compound, method, remark, electron barrier from the first layer into the second [eV]
"β-AlGaO₃/β-Al₀.₂₅In₀.₂₅Ga₁.₅O₃ interface, strained to β-AlGaO₃ (001)", an ML model of a dielectric-dependent hybrid with spin–orbit coupling, this method failed a lab check, -1.0
"β-Al₁.₂₅In₀.₂₅Ga₀.₅O₃/β-Ga₁.₂₅Al₀.₇₅O₃ interface, strained to β-AlGaO₃ (010)", an ML model of a dielectric-dependent hybrid with spin–orbit coupling, this method failed a lab check, 0.1
"PbSn₀.₂₅Hf₀.₇₅O₃/BaSnO₃ interface, strained to SrSnO₃ (001)", an ML model of a dielectric-dependent hybrid with spin–orbit coupling, this method failed a lab check, -1.3
"β-In₀.₂₅Al₀.₇₅GaO₃/β-AlScO₃ interface, strained to β-Ga₂O₃ (010)", an ML model of a dielectric-dependent hybrid with spin–orbit coupling, this method failed a lab check, 1.3
Sr0.5Ca0.5SnO3/PbHfO3 on PbHfO3(001), an ML model of a dielectric-dependent hybrid with spin–orbit coupling, this method failed a lab check, 0.7
CaHfO3/Ba0.5Ca0.5TiO3 on NdGaO3(001), an ML model of a dielectric-dependent hybrid with spin–orbit coupling, this method failed a lab check, -2.7
"β-In₀.₅Al₀.₅GaO₃/β-AlGa₀.₇₅In₀.₂₅O₃ interface, strained to β-AlIn₀.₅Ga₀.₅O₃ (001)", an ML model of a dielectric-dependent hybrid with spin–orbit coupling, this method failed a lab check, 0.5
"Ca₀.₅Sr₀.₅TiO₃/CaGeO₃ interface, strained to KTa₀.₇₅Nb₀.₂₅O₃ (001)", an ML model of a dielectric-dependent hybrid with spin–orbit coupling, this method failed a lab check, -0.4